Approximate values from a learned model for materials that may not exist.

We ran ML-r2SCAN+rVV10 with HSE06 band edges on a Cu(111) coating on YPO4(100) (zircon structure) and found that its Schottky barrier to the conduction band is 3.64 eV.

When a CuAu(101) coating on LaPO4(010) (monazite structure) is calculated with ML-r2SCAN+rVV10 with HSE06 band edges, the Schottky barrier to the conduction band is 3.97 eV.

When a Zn(0001) coating on MoO3(100) (molybdite structure) is calculated with ML-r2SCAN+rVV10 with HSE06 band edges, the Schottky barrier to the conduction band is 0.44 eV.

We ran ML-r2SCAN+rVV10 with HSE06 band edges on a CuAu(101) coating on WO3(010) (monoclinic tungsten trioxide structure) and found that its Schottky barrier to the conduction band is 0.09 eV.

When Pb(111) on ZnO(10−10) (wurtzite structure) is calculated with ML-r2SCAN+rVV10 with HSE06 band edges, the Schottky barrier to the conduction band is -0.05 eV.

We ran ML-r2SCAN+rVV10 with HSE06 band edges on a CuPd(110) coating on La-terminated La2SiO5(010) (X1 oxyorthosilicate structure) and found that its Schottky barrier to the conduction band is 2.89 eV.

When Rh(111) on BaO(110) (rock salt structure) is calculated with ML-r2SCAN+rVV10 with HSE06 band edges, the Schottky barrier to the conduction band is 1.15 eV.

When a Pt(111) coating on Al2SiO5(101) (andalusite structure) is calculated with ML-r2SCAN+rVV10 with HSE06 band edges, the Schottky barrier to the conduction band is 3.68 eV.

When an Al(111) coating on ZnGa2O4(001) (spinel structure) is calculated with ML-r2SCAN+rVV10 with HSE06 band edges, the Schottky barrier to the conduction band is 0.22 eV.

When a Cu3Au(111) coating on AlF3(01−12) (rhombohedral trifluoride structure) is calculated with ML-r2SCAN+rVV10 with HSE06 band edges, the Schottky barrier to the conduction band is 2.10 eV.

We ran ML-r2SCAN+rVV10 with HSE06 band edges on a Bi(0001) coating on Y2Si2O7(111) (thortveitite structure) and found that its Schottky barrier to the conduction band is 3.00 eV.

When a CuPd(110) coating on Li3PO4(110) (lithiophosphate structure) is calculated with ML-r2SCAN+rVV10 with HSE06 band edges, the Schottky barrier to the conduction band is 4.96 eV.

When an Al(111) coating on B2O3(01−11) (trigonal boria structure) is calculated with ML-r2SCAN+rVV10 with HSE06 band edges, the Schottky barrier to the conduction band is 2.75 eV.

We ran ML-r2SCAN+rVV10 with HSE06 band edges on a TiN(001) coating on CaTiO3(100) (orthorhombic perovskite structure) and found that its Schottky barrier to the conduction band is 0.07 eV.

When Nb(110) on LaPO4(010) (monazite structure) is calculated with ML-r2SCAN+rVV10 with HSE06 band edges, the Schottky barrier to the conduction band is 2.78 eV.

We ran ML-r2SCAN+rVV10 with HSE06 band edges on Os(0001) on KTaO3(110) (cubic perovskite structure) and found that its Schottky barrier to the conduction band is 0.00 eV.